Predictions of a model fitted to DFT for real and hypothetical materials.

We ran ML-r2SCAN+rVV10 on NaCu5I6 in P3m1 and found that its formation energy is -0.36 eV/atom.
We ran ML-r2SCAN meta-GGA on Hf2FeCoRh2In2 in Cm and found that its formation energy is -0.47 eV/atom.